## scandium in ruthenium at 450 K
ML-DFT (r2SCAN) results
Gibbs energy of GB segregation: -0.60 eV

## monolayer BiOBr on Ru(0001)
ML-r²SCAN+rVV10 with HSE06 band edges results
remark: this method failed a lab check
Schottky barrier Φ_n: -0.49 eV

## BiS₆Sb₃ (R-3m), S vacancy migration, ion charge: -2, path: the easiest
ML-r²SCAN+rVV10 on a learned potential's paths results
diffusion barrier: 0.75 eV

## film of cubic antiperovskite K₃AuO(110) on cubic MgTe₂(110)
ML-r²SCAN+rVV10 results
remark: this method failed a lab check
interface separation energy: 0.71 J/m^2

## amorphous As80Sr20 oxynitride with 38% N
ML-DFT (r2SCAN) results
remark: a learned potential made the glass
predicted E_g (with band tails): 2.51 eV

## TeO₂(101) (paratellurite type)/In(101) interface
ML-r²SCAN+rVV10 with HSE06 band edges results
Schottky barrier Φ_n: 1.38 eV

## cerium manganese gallium sulfide Ce₃MnGaS₇ (P6₃), at 300 K
ML-DFT (r2SCAN) results
monoisotopic lattice thermal conductivity: 1.72 W/m-K

## amorphous Hf₀.₅Sc₀.₅O₁.₅N₀.₁₇/4H-SiC interface
ML-r²SCAN with hybrid band edges results
remark: a learned potential made the glass; this method failed a lab check
conduction-band offset (Hf₀.₅Sc₀.₅O₁.₅N₀.₁₇ minus 4H-SiC): 0.49 eV

## intermetallic Sc₆Ni₅Pt (Cmmm)
ML-DFT (r2SCAN) results
shear modulus: 47.9 GPa

## uranium molybdenum carbide UMoC₂ (Pnma), V_C⁰, C-rich
ML-DFT (r2SCAN) results
E_form: 1.19 eV

## lanthanum sulfide La₄S₃ (R-3m)
ML-r²SCAN+rVV10 results
predicted E_gap: 0.00 eV

## magnesium zinc oxide MgZn₂O₃ (I4/mmm)
ML-DFT (r2SCAN) results
remark: without LO-TO splitting
highest phonon wavenumber at q = 0 (without LO–TO splitting): 509 1/cm